A fitted model's guesses for materials that may not exist:

CdZnSeS (R3m), (11-20) surface
functional: ML-RPBE
RPBE E_ad(CH3): 1.8 eV

C8H8Ag2N6O7S (110) surface (Cc, #9), from the bulk band edges
functional: ML-r2SCAN+rVV10
ionization potential (IP): 5.8 eV